Within ML-r2SCAN+U, strontium aluminum tantalate (P4/mmm, No. 123) (T = 300 K) is found to have an isotopically pure κph of 9 W/m-K.